Estimated by a model fitted to DFT

When the Al3Sc(111)/Si-terminated Mo5Si3(110) interface is calculated with ML-estimated r2SCAN+rVV10 (remark: this method has passed no lab check, and failed one on pairs that react), the work of separation (WoS) is 2.42 J m⁻².
We ran ML-estimated r2SCAN+rVV10 on a β-W(111)/Ni(111) stack and found that its work of interfacial separation is 4.9 J m⁻².
We ran ML-estimated r2SCAN+rVV10 on a TaMoN(001)/TaIr3(110) stack and found that its work of interfacial separation is 2.97 J m⁻².
We ran ML-estimated r2SCAN+rVV10 on I-42d ZnGeAs2(110) on Pnma LaScO3(100) and found that its work of interfacial separation is 1.22 J m⁻².
We ran ML-estimated r2SCAN+rVV10 on Fd-3m SrPd2(111) on Fm-3m Al(100) and found that its work of interfacial separation is 2.29 J m⁻².
We ran ML-estimated r2SCAN+rVV10 on P63/mcm Ta5N6(0001) on Pnnm InS(010) (remark: this method failed a lab check: work of separation) and found that its work of interfacial separation is 2.44 J m⁻².
We ran ML-estimated r2SCAN+rVV10 on a TaO2(110)/Pt(111) stack and found that its work of interfacial separation is 2.2 J m⁻².
We ran ML-estimated r2SCAN+rVV10 on a ThRh3(100)/CuAu(001) stack and found that its work of interfacial separation is 4.92 J m⁻².
When a Ti3AlC2(0001)/RbLuO2(0001) stack is calculated with ML-estimated r2SCAN+rVV10 (remark: this method failed a lab check: work of separation), the work of interfacial separation is 0.51 J m⁻².
When a hexagonal La(0001)/TaRu(101) stack is calculated with ML-estimated r2SCAN+rVV10, the work of interfacial separation is 2.97 J m⁻².
We ran ML-estimated r2SCAN+rVV10 on a SrRuO3(010)/Na3AgO2(001) stack (remark: this method failed a lab check: work of separation) and found that its work of interfacial separation is 1.98 J m⁻².
When an YSF(0001)/Ge2As2Te5(0001) stack is calculated with ML-estimated r2SCAN+rVV10, the work of interfacial separation is 0.35 J m⁻².